film of TaB₂ on GaAs (100); ML-r2SCAN meta-GGA; interface energy 1.34 J/m²
film of TiSb on AlGaN₂ (0001̄); ML-r2SCAN meta-GGA; interface energy 0.19 J/m²
film of NbSn₂ on ZnSe (001); ML-r2SCAN meta-GGA; interface energy 0.72 J/m²
film of RhIn on c-BN (001); ML-r2SCAN meta-GGA; interface energy 4.84 J/m²